Estimates from a network trained on simulations for real and hypothetical materials (not first-principles results):

HfYO4 [C2/m]; ML-r²SCAN+U; zero-point vibrational energy (ZPVE): 64.7 meV/atom
triclinic CaH20C18N2O8 [P-1]; ML-r²SCAN+rVV10 shifted to the HSE06 gap; predicted onset–gap separation (E_onset − E_gap): 0.050 eV
Pb4MnO6 [Cc]; ML-r2SCAN; maximum energy harvesting figure of merit: 1.97 GPa
TmScTa2Ge2 [P-4]; ML-r2SCAN; DFT+SOC formation energy: -0.62 eV atom⁻¹